* SrPtTeO6 in P312, at 300 K: ML-r2SCAN κL,c 5 W/m·K
* S4H6BNiF5N2 in C2/c: ML-r2SCAN+rVV10 predicted smallest direct gap 1.6 eV
* Hf6In5GeAu8 in P6/mmm, No. 191: ML-r2SCAN ε1 at 633 nm 1
* Ba7Th(GaO3)6 in R-3, No. 148: ML-r2SCAN zero-point energy 53 meV/atom
* Mo16O25 in I-42m, No. 121: ML-r2SCAN c-axis hole mass mh,c 10 m_0
* MgAu2HfO4 in P2/c: ML-r2SCAN+U second-order elastic constant C33 348 GPa
* Y3Ag2 in P4/mbm, No. 127: ML-r2SCAN −Re(ε)/Im(ε) at a wavelength of 633 nm 0.8
* WNi9Ga2 in I4/mmm, No. 139: ML-r2SCAN magnitude of the spin polarization at the Fermi level 13 %